Output of a DFT surrogate for real and hypothetical materials (not first-principles results)

Crystal	Space group	Case	Theory	Result
Al9Ga7BiSb14As	Pm	-	ML-hybrid DFT (HSE06)	enthalpy of formation -0.23 eV/atom
hafnium iron niobium nitride Hf3Fe2Nb3N8	Cmme	neutral N vacancy defect, nitrogen chemical potential at its upper limit	ML-DFT (r2SCAN)	ΔEf 1.34 eV